Note: every value here is a machine-learned estimate of the named method's result; none was calculated or measured. Some random noise has been added.

For the dopant-decorated vacancy Ge3V in Si (elemental silicon) with Nb at an interstitial site attached, we find the ML-estimated HSE06 capture energy (drop in energy on adding one neutral interstitial to the neutral cluster) to be 2.7 eV.
ML-estimated HSE06 predicts the binding energy (positive if they attract) (between neutral defects) for the As–Na complex (AsSi–NaSi) in Si to be 2.0 eV.
Our ML-estimated HSE06 estimate of the complex binding energy (neutral pair from neutral constituents, energy released on pairing) for a B–B defect pair (BSi–BGe) in zinc blende SiGe (F-43m, an ordered alloy) is -0.6 eV.
Q: What is the ML-estimated HSE06 interstitial trapping energy (energy before capture minus energy after, neutral charge states throughout) for the defect in diamond-cubic germanium made by adding the H interstitial to the P4V cluster? A: 1.94 eV.
Q: What is the ML-estimated HSE06 pair binding energy (positive = bound) for neutral defects for Cd on Si's site next to N on Ge's site in zinc-blende SiGe (F-43m, an ordered alloy)? A: about 2.4 eV.
The ML-estimated HSE06 number for the E<sub>bind</sub> (neutral pair from neutral constituents, positive if bound) of a La-for-Ge substitution next to a Li-for-Ge substitution in zinc-blende SiGe (ordered mixed crystal) is 1.9 eV.
In the case of Mn at an interstitial site bound to a vacancy with one Al on neighbouring lattice sites in Ge, the interstitial detachment energy (cost of moving the added interstitial far from the cluster, all species neutral) from ML-estimated HSE06 is 2.8 eV.
According to ML-estimated HSE06, the association energy for neutral pair from neutral constituents (isolated defects minus complex) for S on Ge's site next to interstitial Ta in zinc-blende SiGe (F-43m, an ordered alloy) equals 1.67 eV.
The predicted total association energy (energy released when the vacancy and all dopants come together, all species neutral) for the vacancy-dopant cluster Al2InV in diamond-cubic Ge (Fd$\bar{3}$m, #227), using ML-estimated HSE06, is 2.2 eV.
The ML-estimated HSE06 result for the binding energy (positive if they attract) (between neutral defects) of the complex formed by a substitutional oxygen impurity at the germanium site and a substitutional nitrogen impurity at the germanium site (O_{Ge}–N_{Ge}) in zinc blende Si0.5Ge0.5 (chemically ordered alloy) is 0.7 eV.
In the ML-estimated HSE06 description of a nearest-neighbor Al_i–Pt_i pair in silicon (Si), the E_bind (energy released on pairing) for neutral defects is 0.93 eV.
Our ML-estimated HSE06 estimate of the capture energy (drop in energy on adding one neutral interstitial to the neutral cluster) for a single C interstitial attached to a complex of one vacancy and four Sn on adjoining lattice sites in Si is 3.8 eV.
The ML-estimated HSE06 functional places the E_bind for neutral pair from neutral constituents (positive = bound) for the Cᵢ-Alᵢ complex in zinc blende SiGe (alloy in an ordered configuration) at 1.6 eV.
Question: For the Au–O complex (Au$_{\mathrm{Si}}$–O$_{\mathrm{i}}$) in elemental silicon-I, what is the pairing energy for neutral defects (positive = bound) in ML-estimated HSE06? Answer: 0.6 eV.
What does ML-estimated HSE06 give for the stepwise interstitial binding energy of Mn at an interstitial site added to a monovacancy with one B substituted in its first shell in diamond cubic silicon (Fd-3m) (remark: all defects neutral)? 4.6 eV.
For the interstitial detachment energy (cost of moving the added interstitial far from the cluster, all species neutral) for Si containing an extra Ni atom between lattice sites attached to the dopant-decorated vacancy Ga2V, the ML-estimated HSE06 value is about 2.5 eV.
The ML-estimated HSE06 prediction for the binding energy Eb for neutral pair from neutral constituents (energy cost of separating the pair) of interstitial H next to interstitial Na in diamond-cubic Ge (Fd-3m) is 1.0 eV.
With ML-estimated HSE06, the binding energy (positive if they attract) (between neutral defects) for a complex of a palladium interstitial and substitutional arsenic in diamond cubic Si (#227) is 0.5 eV.
